Output of a DFT surrogate for materials that may not exist (not first-principles results).

We ran ML-DFT-r2SCAN on Nb6GaSn in Amm2 and found that its energy of formation is -0.20 eV/atom.